Estimates, from a fitted model

ML-estimated bandgap [eV]
Cu<sub>1.92</sub>O<sub>0.99</sub>F<sub>0.0045</sub>N<sub>0.0855</sub>: 2.46
PbZr<sub>0.98</sub>Ti<sub>0.02</sub>O<sub>3</sub>: 3.61
NaBiSeO: 1.09
Pb<sub>2.97</sub>Ba<sub>0.03</sub>P<sub>2</sub>S<sub>8</sub>: 2.42
As<sub>1.85</sub>P<sub>0.15</sub>O<sub>3</sub>: 4.08
Cu<sub>2</sub>AgPSe<sub>4</sub>: 1.44
Ga<sub>0.7</sub>Al<sub>1.3</sub>Se<sub>3</sub>: 2.80
Cr<sub>2</sub>CI<sub>10</sub>: 1.19
Y<sub>4</sub>Si<sub>3</sub>Te<sub>2.4</sub>S<sub>9.6</sub>: 2.43
In<sub>0.01</sub>Ga<sub>0.99</sub>P: 2.26
Ga<sub>2</sub>BP<sub>3</sub>Se<sub>12</sub>: 2.25
LiEuAsS<sub>4</sub>: 1.74
CaNi(CI<sub>3</sub>)<sub>2</sub>: 1.59
Lu<sub>0.1</sub>Nd<sub>0.9</sub>VO<sub>4</sub> (space group I4<sub>1</sub>/amd, #141): 3.63
Rb3.76Cs0.24GeO4: 4.06
Li<sub>1.6</sub>Na<sub>0.4</sub>S: 4.13